Output of a DFT surrogate for real and hypothetical materials

At the ML-r²SCAN+rVV10 level, two-layer La2GeI2 (bulk space group 166) (remark: this method failed a lab check) shows a W_sep of 0.20 J/m2.

At the ML-r²SCAN+rVV10 level, a-Cr32Te68 (remark: a learned potential made the glass) shows a formation energy per atom of -0.1 eV per atom.

At the ML-r²SCAN with HSE06 band edges level, the Hf5Si3/Si(111) metal-semiconductor junction, with La segregated at the interface (remark: this method failed a lab check) shows a barrier height Φ_Bn of 0.4 eV.

According to ML-r²SCAN+rVV10, a-Zn33Ta13Se54 (remark: a learned potential made the glass) has a material density of 6.1 g/cm3.

According to ML-r²SCAN+rVV10, a Ni(100) [Fm-3m]/HfB2(10-11) [P6/mmm] junction (remark: this method failed a lab check) has an ideal work of separation of 4.6 J/m2.

According to ML-r²SCAN+rVV10 with HSE06 band edges, I41/a ZrGeO4(001) on I4/mmm Ba2HfS4(001) has a valence band offset of ZrGeO4 with respect to Ba2HfS4 of -2.5 eV.

At the ML-HSE06 + SOC level, Hg0.625Zn0.375S/MgTe on In0.4375Ga0.5625P(001) (remark: this method failed a lab check) shows a conduction band offset of MgTe with respect to Hg0.625Zn0.375S of 1.3 eV.

According to ML-r2SCAN, SiO2 covered by Y3Ba (remark: a learned potential made the glass; this method failed a lab check) has a metal gate effective work function of 2.9 eV.

According to ML-r2SCAN, Rb2Sc4O7 in P-31m, #162 has a m_h* of 2.4 m_e.

According to ML-r²SCAN with hybrid band edges, amorphous Dy0.8In0.2O1.09N0.27 on 4H-SiC (remark: a learned potential made the glass; this method failed a lab check; 4f levels left out) has an electron tunneling barrier of -0.8 eV.

According to ML-r2SCAN, a-Si0.59La0.21Al0.2O1.305N0.326 (remark: a learned potential made the glass) has an estimated gap with tail states of 3.5 eV.

According to ML-r²SCAN+rVV10 with HSE06 band edges, GaSb(110) [F-43m] on a Ba3P2O8(0001) [R-3m] substrate has a valence band offset of GaSb with respect to Ba3P2O8 of 1.0 eV.

According to ML-r2SCAN, PdIr3 in Pm-3m, #221 has an electrical resistivity at 300 K of 11 μΩ·cm.

According to ML-r²SCAN with HSE06 band edges, interstitial H in Cu2CdSiSe2S2 in C2 (in the growth that favours it most) (remark: further charges may be stable) has a midgap formation energy of 1.8 eV.

According to ML-r²SCAN+rVV10, P63/mmc WS2(0001) on P3121 BaZnO2(01-12) (remark: this method failed a lab check) has an ideal work of separation of 0.4 J/m2.

According to ML-r2SCAN, HfO2 covered by largely disordered La3Ni, interfacial oxygen 7 nm⁻² (remark: a learned potential made the glass; this method failed a lab check) has a metal gate effective work function of 3.3 eV.

At the ML-r2SCAN level, amorphous As64Y36 oxide (remark: a learned potential made the glass) shows a formation energy per atom of -2.5 eV per atom.

At the ML-r²SCAN on a learned potential's paths level, diffusion of interstitial As in FeAsP in P2/m, #10 (ion charge: 3, path: the easiest) shows a migration energy barrier of 0.7 eV.

At the ML-r²SCANh level, Ir2(SO3)2(SO4) in C2/c shows an estimated VBM–CBM gap of 2.9 eV.

At the ML-r2SCAN level, the (111) Ga2TaO5 surface in Pca21, #29 shows an IP of 6.2 eV.

At the ML-r²SCAN+rVV10 with HSE06 band edges level, Bi4Te3(10-14) [R-3m] on a BiAlO3(11-20) [R3c] substrate shows a valence band offset of Bi4Te3 with respect to BiAlO3 of 2.8 eV.

According to ML-r²SCAN+rVV10, Ti2RuO7 in P63/mmc, #194 has an estimated VBM–CBM gap of 0.0 eV.

At the ML-r²SCAN+rVV10 level, amorphous 57.4TiO2–36.2SiO2–6.4Ta2O5 (mol%) (remark: a learned potential made the glass) shows a formation energy per atom of -3.1 eV per atom.

At the ML-r2SCAN level, Ti2CoSn in Pna21, #33 shows a bulk modulus B_0 of 122 GPa.

At the ML-r²SCAN+rVV10 with HSE06 band edges level, 1L PtTe2 in contact with AuIn2(111) (remark: this method failed a lab check) shows a barrier height Φ_Bn of 0.7 eV.

At the ML-HSE06 + SOC level, Si/MgS on Ge(001) (remark: this method failed a lab check) shows a valence band offset of Si with respect to MgS of 2.2 eV.

At the ML-r²SCAN+rVV10 level, an InN(11-20) [P63mc]/Ga2O3(100) [C2/m] junction (remark: this method failed a lab check) shows an ideal work of separation of 1.1 J/m2.

According to ML-r2SCAN, ThNbN3 in Cmcm, #63 has a m_h* of 0.8 m_e.

According to ML-r²SCAN+rVV10, disodium trisulfide in P63/mmc, #194 has a m_h* of 2.1 m_e.

According to ML-r2SCAN, Ba6IrZn5 in Immm, #71 has a plasma energy of 3.2 eV.

At the ML-r2SCAN level, the (110) HfGe3 surface in Cmcm, #63 shows an E_vac − E_F of 4.5 eV.

According to ML-r2SCAN, the (001) surface of SrCa2BiN3 in P21/m has a surface energy of 0.4 J/m2.